Calculated results with some random noise added

Compound, Space group, Case, Theory, Remark, Result
α-quartz SiO2, P3221, As on Si's site next to F on O's site, approximate hybrid DFT (HSE06), -, (2+/0) CTL below the CBM 6.37 eV
4H-SiC, -, Si-site Ga complexed with interstitial O (Ga(Si)–O(i)), approximate hybrid DFT (HSE06), -, (1−/3−) CTL below the CBM 0.89 eV
m-HfO2, -, Hf-site Ba complexed with Hf-site Si (Ba(Hf)–Si(Hf)), approximate hybrid DFT (HSE06), the host may rearrange around Ba_Hf–Si_Hf(+1); a lower state of Ba_Hf–Si_Hf(+1) may be missing; the host may rearrange around Ba_Hf–Si_Hf(0), (1+/0) CTL below the CBM 5 eV